# ML estimates for known or invented materials (not calculations)

Calculations on the strontium sulfide (100) [Fm-3m]/magnesium bismuthate (110) [P42/mnm] interface with ML-r2SCAN+rVV10 with HSE06 band edges yield a VBO (SrS − Bi2MgO6) of 1.15 eV.